| compound | symmetry | functional | density [g/cm3] |
|---|---|---|---|
| Tl$_2$SnZrSe | P2$_1$/m, no. 11 | ML-r2SCAN+rVV10 | 8.42 |
| RbCaPS$_4$ | P2$_1$/m, no. 11 | ML-r2SCAN+rVV10 | 2.68 |
| LaMg$_2$Ge | P4/nmm, no. 129 | ML-r2SCAN | 4.33 |
| AgGa$_3$As$_2$Se$_2$ | C2, no. 5 | ML-HSE06 | 5.34 |